Estimates from a network trained on simulations for materials that may not exist (not first-principles results).

formula; space group; system; method; remark; result
tetragonal Cr₅B₃(001) with a tetragonal TiAl(001) overlayer, coincidence cell 4; -; -; ML-r²SCAN+rVV10; this method failed a lab check; ideal work of separation (W_sep) 6.5 J/m2
SnAgPr; P6₃mc; -; ML-r2SCAN meta-GGA; 4f levels left out; estimated energy gap 0.0 eV
Mg₃P₂(202̄1) slab; P3̄m1; -; ML-r2SCAN meta-GGA; -; surface formation energy 0.8 J/m2
Ni₂₂CoPr₆P₁₈; Pmn2₁; -; ML-r2SCAN meta-GGA; -; rigidity modulus 74 GPa
LuSrO₂I; Cmcm; -; ML-r2SCAN meta-GGA; -; ε(0) 12
β-Ga₂O₃(100)/Ni₃Ge interface; -; -; ML-r2SCAN meta-GGA; -; specific interface energy γ_i 1.9 J/m2
V₄Nb₄MgBa₇O₂₄; P1; -; ML-HSE06 hybrid DFT; -; formation energy from the elements -3.0 eV/atom
ordered Y₂Te₀.₅Se₂.₅; C2/m; -; ML-r²SCAN+rVV10; -; estimated energy gap 0.5 eV
body-centered cubic Ta; -; W as a dilute alloying solute; ML-r2SCAN meta-GGA; -; heat of solution ΔH_sol from the pure element -0.2 eV
YNbON2; P1; -; ML-HSE06 hybrid DFT; -; estimated energy gap 2.5 eV
RbCu2Sn; Fm-3m; (111) surface; ML-r2SCAN meta-GGA; -; surface formation energy 0.3 J/m2
iridium in nickel at 400 K; -; -; ML-r2SCAN meta-GGA; -; grain boundary segregation free energy -0.2 eV